Approximate values from a learned model (not calculations):

compound; symmetry; system; theory; remark; transition level above valence band (0/-1) [eV]
Ba2ZnSi2O7; C2/c; substitutional lithium on the zinc site (Li_Zn); ML-r2SCAN with HSE06 band edges; further charges may be stable; 1.5